Surrogate-model predictions

- HfO2 (Pca21), interstitial Cr beside Y substituting for Hf: surrogate HSE06 binding energy of the neutral pair 3.65 eV